Machine-learning estimates for materials that may not exist (not simulated directly)

ML-r2SCAN+rVV10 gives tetragonal yttrium tetraboride (001) on top of marcasite-type osmium diantimonide (010) a shortest distance across the interface of 2.2 Å. ML-r2SCAN+rVV10 predicts that rock-salt cadmium oxide (100) on top of orthorhombic magnesium dititanate (110) has a shortest distance across the interface of 2.0 Å. ML-r²SCAN gives yttrium gold ruthenium oxide (YAuRu₂O₆) (P3̄) a max. atomic-sphere spin moment m_s of 1.2 μ_B. ML-r2SCAN+rVV10 shifted to the HSE06 gap gives YS₂I₂ (C2/m) a linear absorption coefficient (direct transitions, 589 nm) of 0 per μm.